Machine-learning estimates, not calculations

surrogate HSE06 predicts that tungsten interstitial migration in wurtzite gallium(III) nitride (charge state +4) has a migration barrier of 1.7 eV.

surrogate HSE06 predicts that diffusion of oxygen-site sulfur via oxygen vacancies in garnet Y₃Al₅O₁₂ (charge state +2) has a migration barrier of 1.88 eV.

estimated HSE06 gives vanadium interstitial migration in rhombohedral LAO (charge state +2) a migration barrier of 2.02 eV.

ML-predicted r2SCAN predicts that W migration by the interstitial mechanism in HfO2 (space group Pca21) (polar orthorhombic, charge 0) has a migration barrier of 2.27 eV.

ML-predicted r2SCAN gives molybdenum interstitial migration in zircon-type hafnium orthosilicate (charge state +3) a migration barrier of 1.26 eV.

ML-predicted r2SCAN gives iron interstitial migration in tetragonal zirconium dioxide (charge state 0) a migration barrier of 1.49 eV.

ML-r2SCAN gives hafnium interstitial migration in diamond-cubic silicon (charge state +2) a migration barrier of 1.95 eV.

ML-predicted r2SCAN predicts that molybdenum interstitial migration in zinc blende ZnS (charge state +1) has a migration barrier of 1 eV.

surrogate r2SCAN predicts that molybdenum interstitial migration in rutile titania (charge state +2) has a migration barrier of 1.62 eV.

ML-HSE06 predicts that fluorine interstitial migration in zinc blende cadmium telluride (charge state -1) has a migration barrier of 0.91 eV.

ML-estimated HSE06 predicts that Cd migration by the interstitial mechanism in AlAs (space group F-43m) (zinc-blende, charge +2) has a migration barrier of 0.68 eV.

ML-predicted r2SCAN gives diffusion of scandium-site nickel via scandium vacancies in bixbyite scandia (charge state -2) a migration barrier of 2.3 eV.

surrogate r2SCAN gives vanadium interstitial migration in ordered zinc blende Si₀.₅Ge₀.₅ (charge state +2) a migration barrier of 1.5 eV.

ML-predicted r2SCAN predicts that beryllium interstitial migration in tetragonal stannous oxide (charge state +2) has a migration barrier of 0.73 eV.

ML-estimated r2SCAN gives tin interstitial migration in fluorite-type calcium fluoride (charge state +4) a migration barrier of 2.68 eV.

estimated r2SCAN gives diffusion of zinc-site zirconium via zinc vacancies in zinc blende ZnSe (charge state 0) a migration barrier of 1.59 eV.